* orthorhombic CaTeO4 [Pbcn, no. 60]: ML-r2SCAN bulk modulus B_0 93 GPa
* orthorhombic MnNi4Ag [Pmmm, no. 47]: ML-r2SCAN bulk modulus B_0 165 GPa
* trigonal Na3MgAs [P-3m1, no. 164]: ML-r2SCAN bulk modulus B_0 15 GPa
* tetragonal BeAlAg4SnBiSe8 [I-4, no. 82]: ML-r2SCAN bulk modulus B_0 50 GPa